orthorhombic YPtGeSi (Cmcm, orthorhombic) by ML-r2SCAN => plasma frequency 4.59 eV
I4/mmm Tb2O2Te(103) on P-4m2 AlInP2(100) [zincblende (110)] by ML-r2SCAN+rVV10 with HSE06 band edges (remark: 4f levels left out) => valence offset (film less substrate) 0.07 eV
monoclinic HfTa7V7MoO40 (Cm, monoclinic) by ML-r2SCANh => estimated band gap 3.54 eV
triclinic O12H8S4 (P-1, triclinic) by ML-r2SCAN+rVV10 => formation energy -1.15 eV/atom
orthorhombic K2ZnGeO4 (Pca21, orthorhombic) by ML-HSE06 => formation energy -1.76 eV/atom
tetragonal Bi2InO2S2I (I4mm, tetragonal) by ML-r2SCAN+rVV10 => estimated band gap 1.11 eV
a-HfO2 covered by crystalline V3TaC4, with 4.5 O/nm² at the interface by ML-r2SCAN (remark: a learned potential made the glass; this method failed a lab check) => effective work function 4.03 eV
trigonal Ce6TiSi2S14 (P3, trigonal) by ML-r2SCAN and r2SCAN+rVV10 => electronic permittivity 7.39
rhombohedral Rb2TiO3(TeO3) (R3, rhombohedral) by ML-r2SCAN => hole mass 14.6 m_e
In(101) on B-ended ScB2(11−21) (aluminium diboride structure) by ML-r2SCAN+rVV10 (remark: this method failed a lab check) => work of separation 1.95 J/m²
monoclinic GeSe2 (P21/c, monoclinic), germanium self-interstitial (Ge_i) by ML-r2SCAN+rVV10 with HSE06 band edges (remark: further charges may be stable) => transition level above valence band (+1/0) 1.01 eV
indium(101)/ML tin disulfide by ML-r2SCAN+rVV10 with HSE06 band edges (remark: this method failed a lab check) => electron barrier 0.16 eV
tetragonal CsV2OS2(001) slab (P4/mmm, tetragonal) by ML-RPBE => adsorption energy of O by RPBE 1.10 eV
Ga0.4375Al0.5625As/Al0.125Ga0.875As0.8125Sb0.1875 interface on a (110) GaAs substrate by ML-HSE06 + SOC (remark: this method failed a lab check) => electron barrier from the first layer into the second -0.18 eV
orthorhombic HoPt4 (Imma, orthorhombic) by ML-r2SCAN => phonon-limited resistivity at 300 K 26.0 μΩ cm
CaPdIn2Zn (I4mm), (112) surface by an ML model of the study of adsorption in HSE06+D4 (starting from r2SCAN's structures) => adsorption energy of H2O by HSE06+D4 -0.69 eV
Fm-3m RbBr(100) on P-6m2 InSe(0001) by ML-r2SCAN+rVV10 (remark: this method failed a lab check) => work of separation 0.18 J/m²
rhombohedral TlCd(NO2)3 (R3, rhombohedral), fluorine-on-oxygen substitution (F_O) by ML-HSE06 (remark: further charges may be stable) => transition level above valence band (+1/0) 0.95 eV
a-SiO2/(Ce,Tc)O_x/a-HfO2 (Ce:Tc = 75:25 in the interlayer) by ML-r2SCAN (remark: a learned potential made the glass; this method failed a lab check; the HfO2 is largely crystalline) => threshold shift -0.452 V
Mg2SnTe3 (C2/c), (110) surface by ML-r2SCAN+rVV10 => surface energy 0.40 J/m2
trigonal HfSe2 (P-3m1, trigonal), iron-on-hafnium substitution (Fe_Hf) by ML-HSE06 (remark: further charges may be stable) => transition level above valence band (0/-1) 0.01 eV
R-3m KSmS2(10-14) on P-6m2 InSe(0001) by ML-r2SCAN+rVV10 with HSE06 band edges (remark: 4f levels left out) => valence offset (film less substrate) 0.20 eV
Sb2Er3Se6 (C2/m) by ML-r2SCAN => phonon-limited resistivity at 300 K 82 μΩ cm
trigonal Bi4Sb2Se3 (P-3m1, trigonal), bismuth-on-antimony antisite defect (Bi_Sb) by ML-HSE06 (remark: further charges may be stable) => transition level above valence band (0/-1) 0.59 eV
Fdd2 Au2O3(110) on F-43m InP(111)B by ML-r2SCAN+rVV10 with HSE06 band edges => valence offset (film less substrate) -0.68 eV
rhombohedral K2SrTa6Cl18(10-11) slab (R-3, rhombohedral), from the bulk band edges by ML-r2SCAN => ionization energy 4.99 eV
orthorhombic Fe4Si3GePt8(137) slab (Fmmm, orthorhombic) by ML-r2SCAN => work function 4.90 eV
orthorhombic Co3Si2(100) slab (Cmcm, orthorhombic) by ML-r2SCAN => adsorption energy of H2O by r2SCAN -0.64 eV
Ta2Tc3Au (P63/mmc), (11-20) surface by an ML model of the study of adsorption in HSE06 (starting from r2SCAN's structures) => adsorption energy of H by HSE06 -0.96 eV
rhombohedral Hg2Te(01-12) slab (R3m, rhombohedral) by ML-r2SCAN+rVV10 => work function 4.72 eV
amorphous yttrium hafnium oxynitride (Y0.52Hf0.48O0.799N0.628) by ML-r2SCAN with HSE06's shift (remark: a learned potential made the glass; this method failed a lab check) => estimated Tauc gap 3.32 eV
a-Zr0.65La0.19Hf0.16O1.9 by ML-r2SCAN (remark: a learned potential made the glass) => static dielectric constant 23.6